# A fitted model's guesses for possibly hypothetical materials

1. Ca63Si12B25 amorphous alloy: ML-r2SCAN (remark: a learned potential made the glass) energy of formation ΔEf -0.2 eV/atom